{"compound": "MnF2(110) [P42/mnm] on SrH2(001) [Pnma], lattice match 2", "method": "ML-r2SCAN+rVV10 with HSE06 band edges", "valence-band edge of MnF2 above that of SrH2 [eV]": -0.44}
{"compound": "MgIn2S4(100) [Fd-3m] on SrH2(100) [Pnma], lattice match 2", "method": "ML-r2SCAN+rVV10 with HSE06 band edges", "valence-band edge of MgIn2S4 above that of SrH2 [eV]": -0.30}
{"compound": "AlF3(0001) [R-3c] on TeO3(01-12) [R-3c]", "method": "ML-r2SCAN+rVV10 with HSE06 band edges", "valence-band edge of AlF3 above that of TeO3 [eV]": -1.84}
{"compound": "Si3N4(10-10) [P63/m] on RbCl(100) [Fm-3m]", "method": "ML-r2SCAN+rVV10 with HSE06 band edges", "valence-band edge of Si3N4 above that of RbCl [eV]": 1.56}
{"compound": "CuInS2(110) [I-42d] on TlErS2(0001) [R-3m]", "method": "ML-r2SCAN+rVV10 with HSE06 band edges", "remark": "4f levels left out", "valence-band edge of CuInS2 above that of TlErS2 [eV]": -0.91}
{"compound": "CdF2(110) [Fm-3m] on SnO2(101) [P42/mnm]", "method": "ML-r2SCAN+rVV10 with HSE06 band edges", "valence-band edge of CdF2 above that of SnO2 [eV]": -1.97}
{"compound": "LiI(100) [Fm-3m] on LaCuO2(01-12) [R-3m]", "method": "ML-r2SCAN+rVV10 with HSE06 band edges", "valence-band edge of LiI above that of LaCuO2 [eV]": 0.07}
{"compound": "HfS2(0001) [P-3m1] on Ag2SiO3(001) [P212121]", "method": "ML-r2SCAN+rVV10 with HSE06 band edges", "valence-band edge of HfS2 above that of Ag2SiO3 [eV]": -0.55}